# Predictions of a model fitted to DFT for known or invented materials (not calculations)

[ML-r²SCAN] calcium silver germanide (Ca2Ag3Ge) in I4_1md: bulk modulus K = 55 GPa
[ML-HSEsol] calcium bismuth oxide (CaBi2O4) in Cmcm: predicted band-gap energy = 1.98 eV